## SrCrO₄ (strontium chromate) (Pnma)
ML-r2SCAN results
elastic modulus c12: 41 GPa

## AlV₁₀Sn₁₀Bi (F4̄3m)
ML-r2SCAN results
elastic modulus c12: 44 GPa

## LaCuAsN (P4/nmm)
ML-r2SCAN results
elastic modulus c12: 72 GPa

## TiTaMoRh (F4̄3m)
ML-r2SCAN results
elastic modulus c12: 134 GPa

## Y₃Al₂Co₂Pt₄ (P6₃/mmc)
ML-r2SCAN results
elastic modulus c12: 113 GPa

## La₃Pd₄P₂ (C2/m)
ML-r2SCAN results
elastic modulus c12: 85 GPa

## TmNiGe₂ (P2₁/m)
ML-r2SCAN results
elastic modulus c12: 77 GPa

## SrZn₃ (Pm3̄m)
ML-r2SCAN+rVV10 results
elastic modulus c12: 30 GPa